The numbers that follow are not calculations or measurements: all are machine-learned estimates of what the specified method would give. Some random noise has been added.

Note on Ru replacing Cu neighboring a Li interstitial defect (Ru_Cu–Li_i) in cuprite Cu2O: Eb for neutral pair from neutral constituents (positive if bound) with estimated HSE06 is 1.0 eV.
Here the relaxed work of adhesion for an overlayer of Ag(001) on WSi₂(001) (molybdenum disilicide structure) with B at a dose of 8.7e14 cm^-2 at the buried interface (remark: this method has passed no lab check, and failed one on pairs that react) is given by estimated r2SCAN+rVV10 as about 1.9 J m⁻².
For Ga on the Si sublattice at the Sb/Si(110) interface (remark: an idealized interface), we find the estimated r2SCAN segregation energy (best interface site versus semiconductor bulk, negative values favour pile-up) to be -0.7 eV.
The binding energy (positive if they attract) (between neutral defects) obtained with estimated HSE06 for the Y-Pd pair (Y_Si–Pd_i) in zinc-blende SiC is 2.0 eV.
As for La(001) deposited over 1 ML of H on Nb₂C(01-11) (anti-CdI2 structure) (remark: this method has passed no lab check, and failed one on pairs that react), the separation energy per unit area (after relaxation, impurity kept on the side that minimizes the energy) with estimated r2SCAN+rVV10 comes out at 2.25 J m⁻².
Within estimated HSE06, the binding energy (positive if they attract) (between neutral defects) for Si on As's site next to Si on As's site in zinc-blende GaAs (F-43m) comes to -0.3 eV.
For the relaxed work of separation (impurity left on the energetically preferred surface) of the interface between Ir(111) and SrO(110) (rock salt structure) containing 12.5 atoms of Cl per square nanometre (remark: not checked against measurements), estimated r2SCAN yields 0.88 J m⁻².
Note on the W/Si(110) heterointerface hosting one Nb atom in an interstitial position (remark: an idealized interface): segregation energy (minimum dopant energy over interface sites minus its energy within the semiconductor) with estimated r2SCAN is about -1.9 eV.
The estimated r2SCAN result for the interfacial work of separation of the NiAl(110)-on-VSi₂(11-21) (C40 structure) interface carrying 7.6 atoms/nm² of S (remark: not checked against measurements) is about 0.5 J m⁻².
The value we adopt for the estimated r2SCAN+rVV10 relaxed film-substrate work of separation of Ga(010) bonded to NiSi₂(110) (fluorite structure) with 4.9 atoms of Ti per square nanometre in between (remark: this method has passed no lab check, and failed one on pairs that react) is 2.12 J m⁻².
Using estimated r2SCAN, we find that the best-site segregation energy (interface minus semiconductor interior) for an interstitial O atom at the interface of Zr₅Pb₃ (relaxed from COD 1522609) on Si(001) (remark: an idealized interface) is -1.6 eV.
